Estimated by a model fitted to DFT

crystal; symmetry; system; theory; remark; result
silicon; -; single Na interstitial in the first coordination shell of Cr at an interstitial site; ML-HSE06; shallow levels aren't counted; transition level below conduction band (+2/+1) 0.48 eV
tungstenite (WS2); P63/mmc; complex of substitutional Ag on the W sublattice and a N interstitial; ML-HSE06; shallow levels aren't counted; distance of the 0/-1 level below the conduction band 1.05 eV
HfZrO4; Pc; O on the Hf sublattice adjacent to the Fe-on-Hf substitution, an ordered alloy; ML-estimated HSE06; shallow levels aren't counted; -3/-4 thermodynamic level below the CBM 2.1 eV
4H-SiC; P63mc; Ga at a Si site next to substitutional O on the Si sublattice; ML-HSE06; shallow levels aren't counted; CBM-referenced depth of ε(0/-1) 1.44 eV
beta-Si3N4; P63/m; O on N's site next to Y on Si's site; ML-predicted HSE06; shallow levels aren't counted; CBM-referenced depth of ε(0/-2) 1.07 eV
monoclinic HfO2; -; Sc_Hf substitution beside As replacing an O atom; ML-HSE06; shallow levels aren't counted; charge transition level (+2/+1) below the conduction band minimum 3.23 eV
wurtzite ZnO; P63mc; F on O's site next to Hf on Zn's site; estimated HSE06; shallow levels aren't counted; energy of the +3/+1 transition below the conduction band bottom 0.21 eV
α-quartz SiO2; P3221; Re_Si-K_i pair; surrogate HSE06; shallow levels aren't counted; E_C − ε(+4/+3) 7.49 eV
hexagonal La2O3; -; B on La's site next to Zn on La's site; estimated HSE06; shallow levels aren't counted; ε(+2/+1) measured down from the conduction band edge 4.64 eV
wurtzite GaN; P63mc; 1NN complex of the O_i defect with La substituting for Ga; ML-predicted HSE06; shallow levels aren't counted; 0/-2 thermodynamic level below the CBM 0.75 eV
ceria (CeO2); Fm-3m; nearest-neighbor pair of N at an O site and a Li atom occupying a Ce site; ML-estimated HSE06; shallow levels aren't counted; charge transition level (0/-3) below the conduction band minimum 1.09 eV
bixbyite Sc2O3; -; Sn atom occupying a Sc site paired with a Te_O substitution; estimated HSE06; shallow levels aren't counted; energy of the +3/+1 transition below the conduction band bottom 4.19 eV
tetragonal SrTiO3; -; As on Sr's site next to F on O's site; surrogate HSE06; shallow levels aren't counted; transition level below conduction band (0/-2) 0.07 eV